{"compound": "Cs2SrTaO3F3", "space_group": "R3m", "system": "(11-20)-oriented surface", "method": "ML-r2SCAN meta-GGA", "VBM depth below vacuum [eV]": 5.10}
{"compound": "orthorhombic antiperovskite Ba3SiO", "system": "(210)-oriented surface, from the bulk band edges", "method": "ML-r2SCAN+rVV10", "VBM depth below vacuum [eV]": 2.12}